Estimates, from a fitted model

MnC2F6 — ML-estimated atomic volume: 15.18 Å³
BaScBrO2 — ML-estimated atomic volume: 18.90 Å³
RbLi2B6IO10 — ML-estimated atomic volume: 13.01 Å³
Rb2TiSi3H2Se10 — ML-estimated atomic volume: 25.9 Å³
La2.96Bi0.04RuBr3 — ML-estimated atomic volume: 32.4 Å³
K2Sc8Se13 — ML-estimated atomic volume: 25.5 Å³
KRuS2 — ML-estimated atomic volume: 23.3 Å³
Na3SmB2O6 — ML-estimated atomic volume: 12.20 Å³